# ML estimates for known or invented materials

1. YLaThSe2 [R3m]: ML-r2SCAN+D4 formation energy from the elements -1.60 eV per atom
2. Sc8Si3Te4S [R-3m]: ML-DFT (r2SCAN) formation energy from the elements -1.28 eV per atom
3. PrAl2GaGe3 [R-3]: ML-DFT (r2SCAN) formation energy from the elements -0.34 eV per atom
4. YSb5O12 [R-3m]: ML-r2SCAN+rVV10 formation energy from the elements -1.90 eV per atom
5. LaPuO2Br2 [P4mm]: ML-r2SCAN+rVV10 formation energy from the elements -3.16 eV per atom
6. MgCoP [R-3m]: ML-r2SCAN+rVV10 formation energy from the elements -0.49 eV per atom
7. LaGaSnH [P3m1]: ML-DFT (r2SCAN) formation energy from the elements -0.58 eV per atom
8. SrRhPdAl5 [Imm2]: ML-DFT (r2SCAN) formation energy from the elements -0.68 eV per atom
9. (PH4)2NaAlF6 [Fm-3m]: ML-DFT (r2SCAN) formation energy from the elements -1.70 eV per atom
10. Sc3CoP2 [Cmmm]: ML-DFT (r2SCAN) formation energy from the elements -1.17 eV per atom
11. Au2Se3 (auric selenide) [Fdd2]: ML-DFT (r2SCAN) formation energy from the elements 0.00 eV per atom
12. RbNaZnBr4 [Pmc2_1]: ML-r2SCAN+rVV10 formation energy from the elements -1.54 eV per atom
13. AgMgF6 [R-3]: ML-r2SCAN+U formation energy from the elements -1.99 eV per atom
14. La2AlAu [Amm2]: ML-DFT (r2SCAN) formation energy from the elements -0.62 eV per atom
15. NiIr2Cu [Fm-3m]: ML-DFT (r2SCAN) formation energy from the elements 0.12 eV per atom
16. NbCoPtCu [F-43m]: ML-DFT (r2SCAN) formation energy from the elements -0.29 eV per atom
17. ZnGeF4 [R-3m]: ML-DFT (r2SCAN) formation energy from the elements -2.26 eV per atom
18. BaZr4MnAgO7 [R3]: ML-DFT (r2SCAN) formation energy from the elements -2.76 eV per atom
19. Cr3AgTe3Se16 [P2/m]: ML-r2SCAN+rVV10 formation energy from the elements -0.27 eV per atom
20. La8CrGeSe6 [P2/m]: ML-DFT (r2SCAN) formation energy from the elements -1.83 eV per atom
21. YTi2In5 [Immm]: ML-DFT (r2SCAN) formation energy from the elements -0.29 eV per atom
22. Nb3Al8 [R-3]: ML-DFT (r2SCAN) formation energy from the elements -0.33 eV per atom
23. Ba3Al2O6 [C2/c]: ML-DFT (r2SCAN) formation energy from the elements -3.12 eV per atom
24. ZnSi2C2 [R3m]: ML-DFT (r2SCAN) formation energy from the elements 0.03 eV per atom